Estimated by a model fitted to DFT

{"formula": "TbZn(110) deposited on WB₂(0001)", "xc": "surrogate r²SCAN+rVV10", "work per unit area to separate the interface into two free surfaces [J m⁻²]": 3.6}
{"formula": "Be(0001) on B-terminated HfB₂(0001)", "xc": "surrogate r²SCAN+rVV10", "remark": "this method has passed no lab check, and failed one on pairs that react", "reversible work per unit area to separate the interface into two free surfaces [J m⁻²]": 3.9}
{"formula": "MoSi₂(110) deposited on trigonal La₂O₃(0001)", "xc": "surrogate r²SCAN+rVV10", "remark": "this method failed a lab check: work of separation", "work per unit area to separate the interface into two free surfaces [J m⁻²]": 1.1}
{"formula": "Nb₃B₂(111) deposited on SrS(100)", "xc": "surrogate r²SCAN+rVV10", "remark": "this method failed a lab check: work of separation", "work per unit area to separate the interface into two free surfaces [J m⁻²]": 1.6}
{"formula": "V₃Si(110) deposited on TaAs(101)", "xc": "surrogate r²SCAN+rVV10", "work per unit area to separate the interface into two free surfaces [J m⁻²]": 4.5}
{"formula": "TaO₂(110) deposited on Nb₄N₅(100)", "xc": "surrogate r²SCAN+rVV10", "work per unit area to separate the interface into two free surfaces [J m⁻²]": 2.5}
{"formula": "Fe₂B(101) deposited on CeO₂(110)", "xc": "surrogate r²SCAN+rVV10", "remark": "this method failed a lab check: work of separation", "work per unit area to separate the interface into two free surfaces [J m⁻²]": 1.7}
{"formula": "NbSe₃(10-1) deposited on TaS₃(10-1)", "xc": "surrogate r²SCAN+rVV10", "work per unit area to separate the interface into two free surfaces [J m⁻²]": 0.3}
{"formula": "Co₂MnSi(110) deposited on NiGe(101)", "xc": "surrogate r²SCAN+rVV10", "work per unit area to separate the interface into two free surfaces [J m⁻²]": 3.4}
{"formula": "Ta₂C(01-11) deposited on AgScSe₂(10-12)", "xc": "surrogate r²SCAN+rVV10", "remark": "this method failed a lab check: work of separation", "work per unit area to separate the interface into two free surfaces [J m⁻²]": 1.8}
{"formula": "PtSe₂(0001) deposited on Nb₃Au(111)", "xc": "surrogate r²SCAN+rVV10", "work per unit area to separate the interface into two free surfaces [J m⁻²]": 2.6}
{"formula": "Ca(110) deposited on ThNi₂(10-10)", "xc": "surrogate r²SCAN+rVV10", "work per unit area to separate the interface into two free surfaces [J m⁻²]": 2.9}